Machine-learning estimates, not calculations

At the ML-estimated HSE06 level, the Li_Hf-Li_i complex in monoclinic HfO2 (P21/c) (remark: shallow levels aren't counted) shows a 0/-2 thermodynamic level (from VBM) of 1.44 eV.

At the ML-estimated HSE06 level, Sc migration by the vacancy mechanism in SiC (P63mc) (4H, on C's site, paired with a vacancy of C, charge -1) shows a migration enthalpy of 4.55 eV.